Output of a DFT surrogate for materials that may not exist (not calculations)

At the ML-r²SCAN level, SrLa₃Nd₂GaO₁₀ in P1̄ shows an effective mass of a hole (m*h) of 3.2 m_e.
At the ML-r²SCAN level, Ag₂HfF₈ in P3̄m1 shows an electron effective mass of 1.2 m_e.
According to ML-HSE06 with spin–orbit coupling, AlAs0.4375Sb0.5625/ZnS0.1875Se0.75Te0.0625 on GaAs(001) (remark: this method failed a lab check) has a valence band discontinuity ΔEv (positive if higher in AlAs₀.₄₃₇₅Sb₀.₅₆₂₅) of 1.3 eV.
At the ML-r²SCAN+rVV10 with HSE06 band edges level, the single-layer SnSe₂/Ti₂CCl₂ interface (remark: this method failed a lab check) shows an n-type Schottky barrier height of 0.2 eV.
At the ML-r²SCAN+rVV10 level, paired O-on-V and V-on-O antisites in VO₅ in Cmcm (charge: 0) shows a close anti-site pair energy of 3.9 eV.
According to ML-r²SCAN, HfSn₂O₆ in P3̄1m has an ε∞ (r2SCAN) of 4.1.
At the ML-r²SCAN+rVV10 with HSE06 band edges level, the CoAl(110)/ZrO₂(101) (tetragonal zirconia type) interface shows an n-type Schottky barrier height of 1.7 eV.
At the ML-r²SCAN+rVV10 level, amorphous Y<sub>0.94</sub>Si<sub>0.06</sub>O<sub>x</sub>N<sub>y</sub> (N/(N+O) = 0.12) (remark: a learned potential made the glass) shows an elastic modulus of 108 GPa.
According to ML-r²SCAN+rVV10, Tl₂Hf₂S₅ in P1̄ has a G of 19 GPa.
At the ML-r²SCAN level, amorphous La64Zr21Ni15 oxide (remark: a learned potential made the glass) shows a static relative permittivity of 25.
At the ML-r²SCAN+rVV10 level, the (10-12) surface of CdSe in P6222 shows a surface energy per unit area of 0.5 J m⁻².
At the ML-r²SCAN level, a (1 0 3)-oriented Zn₂Au surface in P4/nmm shows a WF of 4.5 eV.
At the ML-r²SCAN and HSE06 level, Mn10C5Se4N10O6 in P212121 shows an electronic part of the relative permittivity (εel) of 4.5.
According to an ML model of the study of a defect (r²SCAN, against HSE06's band edges), N replacing Te (N_Te) in ordered Zn₀.₅Cd₀.₅Te in I4̄2d (remark: further charges may be stable) has a ΔHf of the defect at EF = E_VBM + Eg/2 in its most favorable growth limit of 2.2 eV.
According to ML-r²SCAN with hybrid band edges, In₂AsP with an amorphous Tm₀.₉Ti₀.₁O₁.₅₅ overlayer (remark: a learned potential made the glass; this method failed a lab check; 4f levels left out) has a conduction band offset (Tm₀.₉Ti₀.₁O₁.₅₅ minus In₂AsP) of 2.8 eV.
According to ML-r²SCAN with HSE06 band edges, TiNi on a Si(110) substrate, with Cl segregated at the interface (remark: this method failed a lab check) has an n-type Schottky barrier height of 0.3 eV.
According to ML-r²SCAN with HSE06's shift, amorphous Ta<sub>0.64</sub>Si<sub>0.29</sub>Te<sub>0.07</sub>O<sub>2.32</sub> (remark: a learned potential made the glass; this method failed a lab check) has a predicted band gap energy by the Tauc method of 4.7 eV.
According to ML-GW (G0W0@r²SCAN), LaSc3O6 in Ia-3 has a predicted E_gap of 5.6 eV.
According to ML-r²SCAN with HSE06 band edges, Ni replacing Ta (Ni_Ta) in Ba₂TaN₃ in Cmce (remark: further charges may be stable) has a (1+/0) level relative to the valence band maximum of 1.3 eV.
According to ML-r²SCAN+rVV10, PbY₅Te₅ in C2/m has a G of 33 GPa.
At the ML-r²SCAN+U level, a (1 0 1)-oriented Zn₂Ni₃O₅ surface in C2/m shows a surface energy per unit area of 1.0 J m⁻².
According to ML-r²SCAN, Te₂AlSb₃ in P4̄m2 has a predicted E_gap of 0.0 eV.
At the ML-r²SCAN, from the Fermi surface level, AlSi₂ in I4₁/amd shows a mean free-carrier plasma frequency ωpl of 4.2 eV.
According to ML-r²SCAN+rVV10, Hg2BeZn2Se5 in Imm2 (at 300 K) has a lattice thermal conductivity κl in the absence of isotopic disorder of 1.3 W m⁻¹ K⁻¹.
According to ML-DD-RSH-CAM, an In antisite on the Se site (In_Se) in LiInSeS in P2₁ (remark: further charges may be stable) has a (0/1-) level relative to the valence band maximum of 2.9 eV.
At the ML-r²SCAN level, amorphous N87B13 (remark: a learned potential made the glass) shows a formation energy per atom of -0.5 eV atom⁻¹.
At the ML-r²SCANh level, Nd₄Al₆O₁₅ in Ima2 (remark: 4f levels left out) shows a predicted E_gap of 5.5 eV.
At the ML-r²SCAN+rVV10 level, Ba₃MgAg₃ in C2/m shows a bulk modulus B0 of 24 GPa.
According to ML-HSE06 with spin–orbit coupling, GaP₁₋ₓSbₓ (x = 0.375)/Si₁₋ₓGeₓ (x = 0.84375) (substrate: GaAs(110)) (remark: this method failed a lab check) has a conduction band discontinuity ΔEc (positive if higher in Si₀.₁₅₆₂₅Ge₀.₈₄₃₇₅) of -0.3 eV.
According to ML-r²SCAN with HSE06 band edges, a Ca self-interstitial (Caᵢ) in Ba₃CaAl₈O₁₆ in P3̄1m (remark: further charges may be stable) has a (1+/0) level relative to the valence band maximum of 5.7 eV.
At the ML-r²SCAN+U level, Ce₃V₃PO₁₆ in P2₁ shows an electronic part of the relative permittivity (εel) of 4.4.
According to ML-r²SCAN, amorphous Si38Mg34Al21Ta7 oxide (remark: a learned potential made the glass) has a formation energy per atom of -3.0 eV atom⁻¹.